* BiSc3S2 (Immm): ML-r2SCAN, quasi-harmonic to first order mean linear thermal expansion coefficient at room temperature from r2SCAN 14 10⁻⁶/K
* BaSr<sub>2</sub>Cu<sub>3</sub>O<sub>6</sub> (Cmcm, #63): ML-r²SCAN average linear thermal expansivity at room temperature 13 10⁻⁶/K
* Sr5Ge4N3 (P-3): ML-r2SCAN, quasi-harmonic to first order mean linear thermal expansion coefficient at room temperature from r2SCAN 12 10⁻⁶/K
* CrCu<sub>24</sub>Si<sub>6</sub>Ge<sub>4</sub> (Pm-3m, #221): ML-r²SCAN average linear thermal expansivity at room temperature 17 10⁻⁶/K